Estimates, from a fitted model

# ML-estimated band gap [eV]; ML-estimated Debye temperature [K]; ML-estimated room-temperature thermal conductivity [W/(m K)]
Zn₀.₉₁Cd₀.₀₉S | 3.4 327 7.0
Ba₅Cu₂Mo₂S₂O₁₁ | 1.5 306 1.5
Cs₇YHg₁₀S₁₅ | 2.5 138 0.37
Ca₂NCl | 3.0 437 4.8
Rb2Cu3Sb4O12F4 | 2.8 331 2.7
Cl₂CuZr | 1.4 274 2.5
Cs₂SnBr₃Cl₃ | 3.5 121 0.58
NbCuSe₃ | 0.8 207 1.6
Mn3FeNb2O9 (P-3c1) | 2.1 452 2.4
Ca₀.₂₅OSr₀.₇₅ | 5.7 454 5.4
DyMnVO₅ | 1.8 414 2.4
Mg₂GeS₂Se₂ | 2.5 300 1.6
Sb₂Se₂.₉S₀.₁ | 1.2 174 0.8
La₀.₈₈₃₂Nd₀.₀₇₆₈GaO₃ (Pnma) | 4.5 499 4.7
Rb₃Nb₂GeSe₁₁ | 1.5 163 0.67
Cs₂KFeCl₆ (Fm-3m) | 2.2 174 1.0
Al₀.₉Hg₀.₁Sb₀.₈₇Te₀.₁₃ | 1.4 251 3.5
K₃Ga₂Bi₃Se₂S₇ | 1.7 192 0.62
Pd0.8Pt0.2Se2 | 0.57 213 4.9
KBaBO3 | 5.4 286 1.7
Gd2NiPdO6 | 1.6 396 3.4
SrTa₂P₂O₁₁ | 4.0 420 2.5
CuB0.59Zn0.41Se2 | 2.4 286 2.2
Cu₀.₉₃Zn₂.₁₅In₀.₉₃Se₂.₈S₁.₂ | 1.6 260 2.7